# ML estimates

Within ML-DFT-r2SCAN, cubic WPdAl2 (Fm-3m) is found to have a CIELAB lightness of 76.
Within ML-DFT-r2SCAN, Mn3Al2NiPd18 (I4/mmm) is found to have a CIELAB lightness of 82.
tetragonal Ca2Pd4ZnIn3 (P-4m2) was studied in ML-DFT-r2SCAN, where its CIELAB lightness equals 87.
Within ML-r²SCAN+rVV10, orthorhombic Hg3Sb2As3N (Cmcm) is found to have a CIELAB lightness of 77.
Within ML-DFT-r2SCAN, tetragonal La2Ni4ZnGe3 (P-4m2) is found to have a CIELAB lightness of 76.
tetragonal YLa4Mg (P4/mmm) was studied in ML-DFT-r2SCAN, where its CIELAB lightness equals 84.
tetragonal Ta6W5Sb2 (P4/mmm) was studied in ML-DFT-r2SCAN, where its CIELAB lightness equals 79.
Within ML-r²SCAN+U, rhombohedral Ni22HRuO32 (R3m) is found to have a CIELAB lightness of 58.
Within ML-DFT-r2SCAN, monoclinic Ca2MnIn (P21/m) is found to have a CIELAB lightness of 80.
Mg5Cu2Pd5 (C2/m) was studied in ML-DFT-r2SCAN, where its CIELAB lightness equals 84.
Within ML-DFT-r2SCAN, tetragonal MgV5Mo11W (P4/mmm) is found to have a CIELAB lightness of 82.
rhombohedral LiCoTe2 (R-3m) was studied in ML-r²SCAN+rVV10, where its CIELAB lightness equals 71.
SrPt4Sb3 (P4/mmm) was studied in ML-DFT-r2SCAN, where its CIELAB lightness equals 76.
Within ML-DFT-r2SCAN, monoclinic MoTi4Ru (C2/m) is found to have a CIELAB lightness of 80.
orthorhombic Sr3Y2Mg (Cmmm) was studied in ML-DFT-r2SCAN, where its CIELAB lightness equals 79.
orthorhombic Mg3Rh3Al (Cmmm) was studied in ML-DFT-r2SCAN, where its CIELAB lightness equals 80.